# Predictions of a model fitted to DFT for real and hypothetical materials

a film of L12 NbIr3(110) on cubic Ca3BiN(110) was studied in ML-r2SCAN+rVV10 with HSE06 band edges (remark: this method failed a lab check), where its Schottky barrier Φ_n equals 0.51 eV.
Within ML-r2SCAN+rVV10 with HSE06 band edges, I4/mmm MoSi2(110) on Cmce Ta3I7(001) (remark: this method failed a lab check) is found to have a Schottky barrier Φ_n of 0.44 eV.
a film of cubic titanium carbide (100) on cubic indium antimonide (110), lattice match 2 was studied in ML-r2SCAN+rVV10 with HSE06 band edges (remark: this method failed a lab check), where its Schottky barrier Φ_n equals -0.22 eV.
Within ML-r2SCAN+rVV10 with HSE06 band edges, a film of titanium disilicide (001) [Fddd] on cubic potassium hexachloroplatinate (110) (remark: this method failed a lab check) is found to have a Schottky barrier Φ_n of 0.43 eV.
Within ML-r2SCAN+rVV10 with HSE06 band edges, a film of fcc aluminum(100) on tetragonal Ba2TiSi2O8(110) (remark: this method failed a lab check) is found to have a Schottky barrier Φ_n of 1.17 eV.
Within ML-r2SCAN+rVV10 with HSE06 band edges, a film of tetragonal molybdenum dioxide (100) on cubic zinc selenide (110) (remark: this method failed a lab check) is found to have a Schottky barrier Φ_n of 1.79 eV.
Within ML-r2SCAN+rVV10 with HSE06 band edges, a film of orthorhombic Ru4Si3(001) on orthorhombic Bi2GeO5(110) (remark: this method failed a lab check) is found to have a Schottky barrier Φ_n of 0.63 eV.
a film of orthorhombic niobium monoboride (010) on zircon-type hafnium silicate (110) was studied in ML-r2SCAN+rVV10 with HSE06 band edges (remark: this method failed a lab check), where its Schottky barrier Φ_n equals 2.10 eV.
Within ML-r2SCAN+rVV10 with HSE06 band edges, a film of hexagonal niobium nitride (10-10) on cubic boron arsenide (110) (remark: this method failed a lab check) is found to have a Schottky barrier Φ_n of 1.11 eV.
a film of cubic vanadium dihydride (111) on rhombohedral germanium telluride (11-20) was studied in ML-r2SCAN+rVV10 with HSE06 band edges (remark: this method failed a lab check), where its Schottky barrier Φ_n equals 0.53 eV.
Within ML-r2SCAN+rVV10 with HSE06 band edges, a film of body-centered tetragonal indium(101) on monoclinic gallium oxide (100) (remark: this method failed a lab check) is found to have a Schottky barrier Φ_n of 0.18 eV.
Within ML-r2SCAN+rVV10 with HSE06 band edges, a film of tetragonal ditantalum silicide (101) on hexagonal SrAgP(10-10) (remark: this method failed a lab check) is found to have a Schottky barrier Φ_n of 0.82 eV.
I4/mcm CuAl2(101) on I4/mmm Ba3In2O6(001) was studied in ML-r2SCAN+rVV10 with HSE06 band edges (remark: this method failed a lab check), where its Schottky barrier Φ_n equals -0.38 eV.
a film of antiperovskite Ti3AlN(111) on cubic zinc sulfide (111)A, lattice match 3 was studied in ML-r2SCAN+rVV10 with HSE06 band edges (remark: this method failed a lab check), where its Schottky barrier Φ_n equals 1.12 eV.
Within ML-r2SCAN+rVV10 with HSE06 band edges, a film of fcc silver(111) on cubic SiC2N4(110), lattice match 3 (remark: this method failed a lab check) is found to have a Schottky barrier Φ_n of 3.04 eV.
a film of hexagonal Ta2GaC(0001) on cubic zinc fluoride (110) was studied in ML-r2SCAN+rVV10 with HSE06 band edges (remark: this method failed a lab check), where its Schottky barrier Φ_n equals 0.86 eV.
Within ML-r2SCAN+rVV10 with HSE06 band edges, a film of fcc palladium(110) on β-TeO3(11-20), lattice match 2 (remark: this method failed a lab check) is found to have a Schottky barrier Φ_n of -0.02 eV.
Within ML-r2SCAN+rVV10 with HSE06 band edges, a film of fcc copper(100) on zinc-blende zinc telluride (110) (remark: this method failed a lab check) is found to have a Schottky barrier Φ_n of 1.03 eV.
a film of orthorhombic AuSn4(010) on rhombohedral SnSb2Te4(0001) was studied in ML-r2SCAN+rVV10 with HSE06 band edges (remark: this method failed a lab check), where its Schottky barrier Φ_n equals -0.17 eV.
Within ML-r2SCAN+rVV10 with HSE06 band edges, Fm-3m Al(100) on I-42d ZnSnP2(110), fit 4 (remark: this method failed a lab check) is found to have a Schottky barrier Φ_n of 0.76 eV.
a film of C15 YNi2(111) on cubic zinc sulfide (111)A, lattice match 3 was studied in ML-r2SCAN+rVV10 with HSE06 band edges (remark: this method failed a lab check), where its Schottky barrier Φ_n equals 1.04 eV.
Within ML-r2SCAN+rVV10 with HSE06 band edges, a film of orthorhombic chromium monoboride (010) on cubic scandium oxide (110) (remark: this method failed a lab check) is found to have a Schottky barrier Φ_n of 1.74 eV.
Within ML-r2SCAN+rVV10 with HSE06 band edges, Fm-3m Co2FeAl(110) on I41/amd ZrSiO4(100), fit 3 (remark: this method failed a lab check) is found to have a Schottky barrier Φ_n of 1.99 eV.
Within ML-r2SCAN+rVV10 with HSE06 band edges, Fm-3m ZrN(100) on R-3 Ba2BiSbO6(0001) (remark: this method failed a lab check) is found to have a Schottky barrier Φ_n of 0.16 eV.
Within ML-r2SCAN+rVV10 with HSE06 band edges, a film of orthorhombic Ir2Si(010) on chalcopyrite copper aluminum ditelluride (001) (remark: this method failed a lab check) is found to have a Schottky barrier Φ_n of 1.72 eV.
Within ML-r2SCAN+rVV10 with HSE06 band edges, a film of hexagonal dysprosium(10-11) on tetragonal AlInP2(112) [zincblende (110)] (remark: this method failed a lab check; 4f levels left out) is found to have a Schottky barrier Φ_n of 0.87 eV.
Within ML-r2SCAN+rVV10 with HSE06 band edges, a film of L10 NbIr(110) on zinc-blende zinc telluride (110) (remark: this method failed a lab check) is found to have a Schottky barrier Φ_n of 0.85 eV.
a film of bcc tantalum(100) on Hg2SiSe4(001) [I-4] was studied in ML-r2SCAN+rVV10 with HSE06 band edges (remark: this method failed a lab check), where its Schottky barrier Φ_n equals 0.43 eV.
Within ML-r2SCAN+rVV10 with HSE06 band edges, a film of fcc thorium(111) on rhombohedral cadmium chloride (0001), lattice match 2 (remark: this method failed a lab check) is found to have a Schottky barrier Φ_n of 0.42 eV.
I41/amd Mo2N(001) on Cmcm Sr2Ta2O7(010) was studied in ML-r2SCAN+rVV10 with HSE06 band edges (remark: this method failed a lab check), where its Schottky barrier Φ_n equals -0.06 eV.
Within ML-r2SCAN+rVV10 with HSE06 band edges, a film of orthorhombic YGe(001) on half-Heusler ThNiSn(100) (remark: this method failed a lab check) is found to have a Schottky barrier Φ_n of -0.06 eV.
Fm-3m Co(110) on R3c BiAlO3(11-20) was studied in ML-r2SCAN+rVV10 with HSE06 band edges (remark: this method failed a lab check), where its Schottky barrier Φ_n equals 1.19 eV.